# ML estimates for possibly hypothetical materials

ML-r2SCAN meta-GGA run on CeThSi₄ (space group #119), (100) facet finished: surface energy = 1.0 J/m²
ML-r2SCAN meta-GGA run on Ga₃SnPd₂₈ (space group #216) finished: bulk modulus = 178 GPa
ML-r2SCAN meta-GGA run on Tl₆Mn₂ON₂S (space group #2) finished: formation energy = -0.4 eV per atom
ML-r²SCAN+rVV10 run on RbUOF₄ (space group #12) finished: mean electron effective mass = 18 electron masses